Co₃Li₂NaO₆ (P1̄) by ML-HSE06 -> reflectance below the gap 0.14
UMg₂K₃S₆ (C2/m) by ML-r²SCAN+U and PBEsol+U -> reflectance below the gap 0.14
Mo₂BaAs₂O₁₀ (Pc) by ML-r²SCAN+U and HSE06 -> reflectance below the gap 0.11
BaAg₂GeS₄ (Pmn2₁) by ML-HSE06 -> reflectance below the gap 0.16
AgErS₂ (Pnma) by ML-r²SCAN -> reflectance below the gap 0.20
Ga₂MnPbO₆ (R3) by ML-HSE06 -> reflectance below the gap 0.15
ZnLa₂O₄ (P312) by ML-r²SCAN+U and PBEsol+U -> reflectance below the gap 0.12
AuNb(VO4)2 (C2/m) by ML-HSE06 -> reflectance below the gap 0.12
VCa₅P₄ (P1) by ML-r²SCAN and r²SCAN+rVV10 -> reflectance below the gap 0.26
ordered Ga₀.₁₂₅Al₁.₈₇₅CS (C2) by ML-HSE06 -> reflectance below the gap 0.17
Ru₂CaO₆ (P3̄1m) by ML-PBEsol+U -> reflectance below the gap 0.26
UCs₂F₆ (Cmcm) by ML-HSE06 -> reflectance below the gap 0.041
Ba5O2I6 (C2/m) by ML-r²SCAN and r²SCAN+rVV10 -> reflectance below the gap 0.10
HfMgF₆ (R3̄) by ML-HSE06 -> reflectance below the gap 0.028
Pd₂GeF₆ (P2₁/c) by ML-HSE06 -> reflectance below the gap 0.068
AsV₂O₇ (P1) by ML-HSE06 -> reflectance below the gap 0.12